Properties predicted by machine learning (not simulated directly).

ML-r²SCAN predicts that the (0001) surface of RhPt3Sb4 in P-3m1 has a surface energy of 0.79 J/m2.